Rough figures, taken from calculations and perturbed at random.

What does approximate r2SCAN give for the binding energy between a solute atom and a vacancy (positive if favourable) of Al migration by the vacancy mechanism in Ti (P63/mmc, hcp, on Ti's site, paired with a vacancy of Ti)? about -0.02 eV.
The value we adopt for the approximate r2SCAN upper bound on the migration barrier in the (0 1 0) plane of migration of the boron interstitial in monoclinic hafnium zirconate (Pc, No. 7, ordered ferroelectric, q = -1) is about 1.91 eV.
Within the approximate r2SCAN+rVV10 with HSE06 band edges approximation, the electron injection barrier for Pnma Cr3C(001) on I41/amd CaCrO4(110) (remark: this method failed a lab check: a barrier's change between two metals on one substrate) takes the value about 0.10 eV.
Here the lowest energy found relative to the nearest-neighbour configuration for defects 4.24 Å apart in charge state +1 for the vacancy-sodium pair (V_O–Na_Sn) in α-tin(II) oxide (P4/nmm, No. 129) is given by approximate r2SCAN as 0.24 eV.
This section concerns Bi migration by the vacancy mechanism in SiC (P63mc, 4H, on Si's site, paired with a vacancy of Si, charge -2, unpaired electrons: 1), whose migration energy for two-dimensional diffusion in the (0 0 1) plane in approximate HSE06 is about 3.5 eV.
For the H-phase Ti2AlN (10-10)/tetragonal GeO2 (100) contact (remark: this method failed a lab check: a barrier's change between two metals on one substrate), we find the approximate r2SCAN+rVV10 with HSE06 band edges hole injection barrier to be 3.7 eV.
The approximate r2SCAN functional places the three-dimensional diffusion barrier (upper limit) for migration of the cobalt interstitial in hexagonal carborundum (P63mc, No. 186, 4H, q = 0, unpaired electrons: 1) at 2.3 eV.
